According to ML-r²SCAN, an isolated P impurity in Te (tellurium) (space group Fm-3m) has a ΔH_sol (elemental solute reference) of 0.6 eV.
At the ML-r²SCAN level, a dilute Ru solute in Sn (space group I41/amd) shows a ΔH_sol (elemental solute reference) of 1.0 eV.
According to ML-r²SCAN, an isolated In impurity in fcc copper has a ΔH_sol (elemental solute reference) of 0.4 eV.
At the ML-r²SCAN level, a dilute Mn solute in Ti (space group Fm-3m) shows a ΔH_sol (elemental solute reference) of 0.0 eV.
At the ML-r²SCAN level, an isolated Al impurity in body-centered cubic niobium metal shows a ΔH_sol (elemental solute reference) of -0.7 eV.
At the ML-r²SCAN level, an isolated Ga impurity in Zr (zirconium) (space group P6/mmm) shows a ΔH_sol (elemental solute reference) of -0.8 eV.
According to ML-r²SCAN, an isolated O impurity in Ir (iridium) (space group Fm-3m) has a ΔH_sol (elemental solute reference) of 1.9 eV.
At the ML-r²SCAN level, a dilute Ca solute in Ag (space group P4132) shows a ΔH_sol (elemental solute reference) of -0.5 eV.
At the ML-r2SCAN+rVV10 level, an isolated N impurity in Sb (antimony) (space group R-3m) shows a ΔH_sol (elemental solute reference) of 2.5 eV.
According to ML-r²SCAN, a dilute Cu solute in Re (space group P63/mmc) has a ΔH_sol (elemental solute reference) of 0.7 eV.